Values estimated by a neural network for materials that may not exist

ML-DFT (r2SCAN) gives tetragonal Zr4SnCd3 (P4/mmm) a formation energy of -0.27 eV/atom. ML-DFT (r2SCAN) gives tetragonal SrAc5Mg4 (P4/mmm) a formation energy of -0.05 eV/atom.